Output of a DFT surrogate for known or invented materials (not simulated directly):

crystal & space group & theory & conduction-band effective mass [m_0] \\
\hline
BaFeIO₆ & Imm2 & ML-DFT (r2SCAN) & 1.34 \\